Approximate values from a learned model for real and hypothetical materials

## Na2Zn2TeO6 (C2221)
ML-r²SCAN results
unsigned hydrostatic piezo coefficient d_h: 0.22 pC/N

## Cs₁₂Ta₃Nb₆Mo₂O₂₄F₂₁ (P2₁, no. 4)
ML-r²SCAN results
unsigned hydrostatic piezo coefficient d_h: 3.26 pC/N

## YTiTe (F4̄3m, no. 216)
ML-r²SCAN results
unsigned hydrostatic piezo coefficient d_h: 0.16 pC/N

## strontium zinc oxysulfide (Cmc2₁, no. 36)
ML-r²SCAN results
unsigned hydrostatic piezo coefficient d_h: 1.59 pC/N

## Pb2ZrMnO6 (Cm)
ML-r²SCAN results
unsigned hydrostatic piezo coefficient d_h: 16.51 pC/N

## Ca3Nd4O9 (R3)
ML-r2SCAN and HSE06 results
unsigned hydrostatic piezo coefficient d_h: 3.24 pC/N

## BaCaSrAsP (Cmc2₁, no. 36)
ML-r2SCAN+rVV10 and r2SCAN results
unsigned hydrostatic piezo coefficient d_h: 3.89 pC/N

## K₂LiP (I4̄2d, no. 122)
ML-r2SCAN+rVV10 and r2SCAN results
unsigned hydrostatic piezo coefficient d_h: 0.17 pC/N